# Machine-learning estimates for possibly hypothetical materials (not simulated directly)

## Ta₃Ti/a-HfSiO₄ interface, interfacial oxygen 4.5 nm⁻²
ML-r2SCAN results
remark: a learned potential made the glass
unrelaxed interfacial separation energy per unit area: 2.00 J/m^2

## Ti-doped Pd at 600 K
ML-r2SCAN results
free energy change per solute atom on segregation from the bulk to grain boundaries: -0.02 eV

## GaAl₂P₃ (110) in No. 36
ML-r2SCAN results
ionization potential (IP): 5.92 eV

## Li₆Ti₆Nb₂TlC₂ in No. 65
ML-r2SCAN results
predicted E_gap: 0.00 eV

## Ti₂MnO₅ in No. 60
ML-r2SCANh results
remark: without LO-TO splitting
highest Γ-point phonon frequency: 786 cm-1

## B₀.₄₁Ba₀.₃₅Si₀.₂₄O₁.₃₁₉N₀.₀₈₄ glass
ML-r2SCAN+rVV10 results
remark: a learned potential made the glass
Young's modulus: 45.8 GPa

## Mn₅Ge₃(101̄0) on PbSe(100)
ML-r2SCAN+rVV10 results
remark: this method failed a lab check
W_sep: 1.07 J/m^2

## zirconium dihydride in No. 139
ML-r2SCAN results
electrical resistivity at 300 K: 16.7 μΩ cm

## C₁₆H₂₄SN₆O₁₂ in No. 2
ML-r2SCAN+rVV10 results
predicted E_gap: 2.71 eV

## MgAg4TeO9 in C2
ML-r2SCAN+rVV10 results
ΔH_f: -0.86 eV atom⁻¹

## ZnₓCd₁₋ₓSe (x = 0.1875)/InₓAl₁₋ₓAs (x = 0.25) heterojunction, (001) orientation, at the in-plane lattice constant of Zn₀.₁₂₅Cd₀.₈₇₅Se
ML-HSE06+SOC results
remark: this method failed a lab check
band offset VBM(Zn₀.₁₈₇₅Cd₀.₈₁₂₅Se) − VBM(In₀.₂₅Al₀.₇₅As): -0.65 eV

## film of ScIn₃ on O-terminated diamond(110)
ML-r2SCAN results
interfacial energy: -2.45 J/m^2